Surrogate-model predictions for real and hypothetical materials.

an ML model of the study of a defect (r2SCAN, against HSE06's band edges) gives an interstitial O atom in Ga₃AsP₂ (Cmc2₁) (remark: further charges may be stable) an E_f(defect) at EF = (EV + EC)/2 for the most favorable chemical potentials of 1.81 eV.

ML-r2SCAN with HSE06 band edges predicts that an O vacancy defect in C₆H₁₄N₈O₂ (C2/c) (in the growth that favours it most) (remark: further charges may be stable) has a defect formation energy with EF halfway between the VBM and CBM of 1.39 eV.

ML-r2SCAN with HSE06 band edges predicts that Mg substituting for Al in ScAlN₂ (Pmc2₁) (in the growth that favours it most) (remark: further charges may be stable) has a defect formation energy with EF halfway between the VBM and CBM of 0.15 eV.

ML-r2SCAN with HSE06 band edges gives the Mg self-interstitial in SrMg₂N₂ (I4/mcm) (in the growth that favours it most) (remark: further charges may be stable) a defect formation energy with EF halfway between the VBM and CBM of 2.15 eV.

ML-r2SCAN+rVV10 with HSE06 band edges gives the Cu self-interstitial in CsCuHfS₃ (P2₁/m) (in the growth that favours it most) (remark: further charges may be stable) a defect formation energy with EF halfway between the VBM and CBM of 0.97 eV.

an ML model of the study of a defect (r2SCAN, against HSE06's band edges) predicts that an interstitial Cl atom in In₂S₃ (Cmc2₁) (remark: further charges may be stable) has an E_f(defect) at EF = (EV + EC)/2 for the most favorable chemical potentials of 1.38 eV.

ML-r2SCAN+rVV10 with HSE06 band edges gives an interstitial H atom in La₃CuSnSe₇ (P6₃) (in the growth that favours it most) (remark: further charges may be stable) a defect formation energy with EF halfway between the VBM and CBM of 1.72 eV.

ML-r2SCAN with HSE06 band edges gives Ge on As's site in FeAs4 (C2221) (in the growth that favours it most) (remark: further charges may be stable) a defect formation energy with EF halfway between the VBM and CBM of 0.46 eV.

an ML model of the study of a defect (r2SCAN, against HSE06's band edges) predicts that an interstitial S atom in MnCaSi (Pnma) (remark: further charges may be stable) has an E_f(defect) at EF = (EV + EC)/2 for the most favorable chemical potentials of 2.64 eV.

ML-r2SCAN with HSE06 band edges predicts that a Se vacancy defect in chalcopyrite LiGaSe₂ (in the growth that favours it most) (remark: further charges may be stable) has a defect formation energy with EF halfway between the VBM and CBM of 1.92 eV.

ML-r2SCAN+rVV10 with HSE06 band edges gives a Ba antisite on the Mg site in BaMgCdAs₂ (C2/m) (in the growth that favours it most) (remark: further charges may be stable) a defect formation energy with EF halfway between the VBM and CBM of 1.70 eV.

an ML model of the study of a defect (r2SCAN, against HSE06's band edges, with one trapped carrier's self-interaction removed) gives an interstitial Zn atom in Ca₃Ga₄O₉ (Cmm2) (remark: further charges may be stable) an E_f(defect) at EF = (EV + EC)/2 for the most favorable chemical potentials of -0.25 eV.

ML-r2SCAN+rVV10 with HSE06 band edges predicts that a Ga vacancy defect in Ag₂Ga₂Te₃S (C2) (in the growth that favours it most) (remark: further charges may be stable) has a defect formation energy with EF halfway between the VBM and CBM of 1.49 eV.

ML-r2SCAN+rVV10 with HSE06 band edges gives As substituting for Se in InSiSe₃ (P3̄1m) (in the growth that favours it most) (remark: further charges may be stable) a defect formation energy with EF halfway between the VBM and CBM of 1.09 eV.

ML-r2SCAN+rVV10 with HSE06 band edges gives a Cr antisite on the Ag site in AgCrSe₂ (R3m) (in the growth that favours it most) (remark: further charges may be stable) a defect formation energy with EF halfway between the VBM and CBM of 1.29 eV.

ML-r2SCAN with HSE06 band edges gives a F vacancy defect in Sr₂InO₃F (P4/nmm) (in the growth that favours it most) (remark: further charges may be stable) a defect formation energy with EF halfway between the VBM and CBM of 0.16 eV.

ML-r2SCAN with HSE06 band edges predicts that Co vacancy in CoAl2O4 (Fd-3m) (in the growth that favours it most) (remark: further charges may be stable) has a defect formation energy with EF halfway between the VBM and CBM of 1.03 eV.

ML-r2SCAN+rVV10 with HSE06 band edges gives interstitial H in BaAgScSe2S (Cmcm) (in the growth that favours it most) (remark: further charges may be stable) a defect formation energy with EF halfway between the VBM and CBM of 1.86 eV.

ML-r2SCAN with HSE06 band edges predicts that Mn substituting for Ta in Sr₄RhTaO₈ (Cmmm) (in the growth that favours it most) (remark: further charges may be stable) has a defect formation energy with EF halfway between the VBM and CBM of -1.01 eV.

ML-r2SCAN with HSE06 band edges predicts that Br on S's site in Ag2InBS4 (I-4) (in the growth that favours it most) (remark: further charges may be stable) has a defect formation energy with EF halfway between the VBM and CBM of 1.15 eV.

ML-r2SCAN with HSE06 band edges gives Cl substituting for S in SrHfS₃ (Pnma) (in the growth that favours it most) (remark: further charges may be stable) a defect formation energy with EF halfway between the VBM and CBM of -0.45 eV.

ML-r2SCAN with HSE06 band edges gives Al on C's site in Mg2C (Fm-3m) (in the growth that favours it most) (remark: further charges may be stable) a defect formation energy with EF halfway between the VBM and CBM of 4.34 eV.

ML-r2SCAN with HSE06 band edges predicts that interstitial S in FeCr2S4 (C2/m) (in the growth that favours it most) (remark: further charges may be stable) has a defect formation energy with EF halfway between the VBM and CBM of 2.51 eV.

an ML model of the study of a defect (r2SCAN, against HSE06's band edges) gives interstitial H in SrAl2O4 (P63) (remark: further charges may be stable) an E_f(defect) at EF = (EV + EC)/2 for the most favorable chemical potentials of 0.98 eV.

an ML model of the study of a defect (r2SCAN, against HSE06's band edges) gives Sb substituting for Sn in Be₂Sn₂AsP₃ (C2) (remark: further charges may be stable) an E_f(defect) at EF = (EV + EC)/2 for the most favorable chemical potentials of 1.15 eV.

ML-r2SCAN with HSE06 band edges gives an Al vacancy defect in AgAlS₂ (Pna2₁) (in the growth that favours it most) (remark: further charges may be stable) a defect formation energy with EF halfway between the VBM and CBM of 2.18 eV.

ML-r2SCAN with HSE06 band edges predicts that C substituting for O in Zn₂WO₄ (C2/c) (in the growth that favours it most) (remark: further charges may be stable) has a defect formation energy with EF halfway between the VBM and CBM of 3.08 eV.

ML-r2SCAN+rVV10 with HSE06 band edges predicts that As vacancy in NiB48As8 (Cm) (in the growth that favours it most) (remark: further charges may be stable) has a defect formation energy with EF halfway between the VBM and CBM of 3.78 eV.

ML-r2SCAN with HSE06 band edges gives As substituting for S in GaS (Pnnm) (in the growth that favours it most) (remark: further charges may be stable) a defect formation energy with EF halfway between the VBM and CBM of 0.76 eV.

ML-r2SCAN with HSE06 band edges gives interstitial Ca in Ca2GeO4 (P21/c) (in the growth that favours it most) (remark: further charges may be stable) a defect formation energy with EF halfway between the VBM and CBM of 2.54 eV.

ML-r2SCAN+rVV10 with HSE06 band edges predicts that a Zn vacancy defect in ZnS (P6₃mc) (in the growth that favours it most) (remark: further charges may be stable) has a defect formation energy with EF halfway between the VBM and CBM of 1.13 eV.

ML-r2SCAN+rVV10 with HSE06 band edges gives an In antisite on the Se site in SrIn₂Se₄ (Fddd) (in the growth that favours it most) (remark: further charges may be stable) a defect formation energy with EF halfway between the VBM and CBM of 1.76 eV.